# Values estimated by a neural network

ML-r2SCAN predicts that silicon lanthanum titanium oxynitride glass (Si0.55La0.4Ti0.05O1.243N0.371) (remark: a learned potential made the glass) has a predicted gap with tail states of 2.9 eV.